{"formula": "elemental silver (Ag)", "sg": "Fm-3m, No. 225", "case": "antimony dissolved at low concentration", "xc": "ML-DFT (r2SCAN)", "heat of solution from its element [eV]": 0.23}
{"formula": "tungsten (W)", "sg": "Im-3m, No. 229", "case": "tin dissolved at low concentration", "xc": "ML-DFT (r2SCAN)", "heat of solution from its element [eV]": 1.84}
{"formula": "a-Al-Na-O (cation ratio Al:Na = 76:24)", "xc": "ML-r2SCAN with HSE06's shift", "remark": "a learned potential made the glass; this method failed a lab check", "estimated Tauc gap [eV]": 5.20}
{"formula": "ordered WTe1.5Se0.5(001) surface", "sg": "P21, No. 4", "xc": "ML-r2SCAN+rVV10", "ionization potential [eV]": 4.84}